Surrogate-model predictions

crystal & method & remark & result \\
\hline
P4/mmm NbIr(101) on R3m GeTe(11-20) & ML-predicted r2SCAN+rVV10 & this method failed a lab check: work of separation & work of interfacial separation 2.06 J m⁻² \\
ThTe(110) (Pm-3m) on TlBiS$_2$(10-11) (R-3m) & ML-predicted r2SCAN+rVV10 & this method failed a lab check: work of separation & work of interfacial separation 1.31 J m⁻² \\
NbPd$_3$(112) (I4/mmm) on Au(100) (Fm-3m) & ML-predicted r2SCAN+rVV10 & - & work of interfacial separation 3.14 J m⁻² \\
PdSb$_2$(110) (Pa-3) on ZrB$_2$(10-11) (P6/mmm) & ML-predicted r2SCAN+rVV10 & - & work of interfacial separation 2.43 J m⁻² \\
RuB$_2$(100) (Pmmn) on NbRu(110) (P4/mmm) & ML-predicted r2SCAN+rVV10 & - & work of interfacial separation 4.68 J m⁻² \\
Cr$_5$B$_3$(101) (I4/mcm) on CaCO$_3$(10-14) (R-3c) & ML-predicted r2SCAN+rVV10 & this method failed a lab check: work of separation & work of interfacial separation 1.23 J m⁻² \\
Ti$_2$AlN(0001) (P6$_3$/mmc) on NiTe$_2$(0001) (P-3m1) & ML-predicted r2SCAN+rVV10 & - & work of interfacial separation 2.99 J m⁻² \\
LaPb$_3$(111) (Pm-3m) on PtTe$_2$(0001) (P-3m1) & ML-predicted r2SCAN+rVV10 & - & work of interfacial separation 0.86 J m⁻² \\
C2/c Cu6Sn5(100) on Pm-3m LaPb3(100) & ML-predicted r2SCAN+rVV10 & - & work of interfacial separation 1.55 J m⁻² \\
RuAl(100) (Pm-3m) on ZnRh$_2$O$_4$(100) (Fd-3m) & ML-predicted r2SCAN+rVV10 & this method failed a lab check: work of separation & work of interfacial separation 3.57 J m⁻² \\
Pm-3m SrTl(111) on P63/mmc Mg(0001) & ML-predicted r2SCAN+rVV10 & - & work of interfacial separation 1.27 J m⁻² \\
LaCuOS(102) (P4/nmm) on KH(110) (Fm-3m) & ML-predicted r2SCAN+rVV10 & - & work of interfacial separation 0.72 J m⁻² \\
Ti$_3$InN(100) (Pm-3m) on Ta$_2$B(001) (I4/mcm) & ML-predicted r2SCAN+rVV10 & - & work of interfacial separation 4.83 J m⁻² \\
Pm-3m MgAg(110) on Pnma Co2Si(100) & ML-predicted r2SCAN+rVV10 & - & work of interfacial separation 2.7 J m⁻² \\
F-43m LiZnN(110) on Fm-3m LaN(100) & ML-predicted r2SCAN+rVV10 & - & work of interfacial separation 1.21 J m⁻² \\
Cmcm ScSi(010) on Pnma SrRuO3(100) & ML-predicted r2SCAN+rVV10 & - & work of interfacial separation 2.78 J m⁻² \\
Tl(0001) bonded to W5Si3-structured W$_5$Si$_3$(101) & ML-predicted r2SCAN+rVV10 & this method has passed no lab check, and failed one on pairs that react & work of separation (WoS) 1.7 J m⁻² \\
RbLaO$_2$(0001) (R-3m) on Ba$_3$P$_4$(100) (Fdd2) & ML-predicted r2SCAN+rVV10 & - & work of interfacial separation 0.2 J m⁻² \\
YB$_4$(100) (P4/mbm) on CdS(0001)A (P6$_3$mc) & ML-predicted r2SCAN+rVV10 & this method failed a lab check: work of separation & work of interfacial separation 2.06 J m⁻² \\
TaIr$_3$(100) (Pm-3m) on LiI(100) (Fm-3m) & ML-predicted r2SCAN+rVV10 & this method failed a lab check: work of separation & work of interfacial separation 0.94 J m⁻² \\
P63/mmc V2AlC(10-10) on P3121 Te(10-10) & ML-predicted r2SCAN+rVV10 & this method failed a lab check: work of separation & work of interfacial separation 1.42 J m⁻² \\
ZrH$_2$(101) (I4/mmm) on CuInS$_2$(101) (I-42d) & ML-predicted r2SCAN+rVV10 & this method failed a lab check: work of separation & work of interfacial separation 1.47 J m⁻² \\
CoAl(110) bonded to anti-CdI2-structured Ta$_2$C(01−12) & ML-predicted r2SCAN+rVV10 & this method has passed no lab check, and failed one on pairs that react & work of separation (WoS) 3.57 J m⁻² \\
Nb$_5$Se$_4$(100) (I4/m) on ScAlCO(01-12) (R-3m) & ML-predicted r2SCAN+rVV10 & this method failed a lab check: work of separation & work of interfacial separation 0.39 J m⁻² \\